Machine-learning estimates, not calculations

According to surrogate r2SCAN+rVV10, P4/mmm FeNi(100) on Pnnm CaBr2(100) (remark: this method failed a lab check: work of separation) has a work of separation W_sep of 0.59 J/m².

At the surrogate r2SCAN+rVV10 level, the Cr3C2 (101)/In (101) interface shows a work of separation W_sep of 2.21 J/m².